Approximate values from a learned model for real and hypothetical materials (not first-principles results)

We ran ML-TASK on LiIn₃AlSnSb₃ (space group Cm, monoclinic) and found that its predicted band gap is 0.71 eV.
When Sr₃YSc₄In₂₉ (space group P4/mmm, tetragonal) is calculated with ML-r2SCAN, the predicted band gap is 0.00 eV.
We ran ML-r2SCAN+rVV10 on Cs2ZnBr4 (space group P21) and found that its predicted band gap is 4.47 eV.
When Sr₂₁In₇Sn₄ (space group Fm-3m, cubic) is calculated with ML-r2SCAN, the predicted band gap is 0.00 eV.
We ran ML-r2SCAN on Sc₂In₂Ca (space group R-3m, rhombohedral) and found that its predicted band gap is 0.00 eV.
When Sc₃NpO₆ (space group Ia-3, cubic) is calculated with ML-r2SCAN, the predicted band gap is 0.75 eV.
When Mg₄MnFePd₂F₂₂ (space group P1, triclinic) is calculated with ML-r2SCAN+U, the predicted band gap is 1.39 eV.
We ran ML-r2SCAN on La3Hf4N3 (space group P21/m) and found that its predicted band gap is 0.00 eV.
When La2In2SeN3 (space group C2/m) is calculated with ML-r2SCAN, the predicted band gap is 0.54 eV.
When In₅Sm₃O₁₂ (space group R-3, rhombohedral) is calculated with ML-r2SCAN (remark: 4f levels left out), the predicted band gap is 2.62 eV.
When Zr24N31 (space group Pm) is calculated with ML-r2SCAN, the predicted band gap is 0.00 eV.
When SrLaAgSe2S (space group Cmcm) is calculated with ML-r2SCAN+rVV10, the predicted band gap is 1.87 eV.
When Sn3As8PtO27 (space group P-1) is calculated with ML-r2SCAN+rVV10, the predicted band gap is 1.42 eV.
When Ti12Zn10FePd (space group Cmmm) is calculated with ML-r2SCAN, the predicted band gap is 0.00 eV.
When LiCuS (space group P4/nmm, tetragonal) is calculated with ML-r2SCAN+rVV10, the predicted band gap is 1.53 eV.
We ran ML-r2SCAN+U on Ni₂Sc₅SbO₁₂ (space group I2₁2₁2₁, orthorhombic) and found that its predicted band gap is 3.43 eV.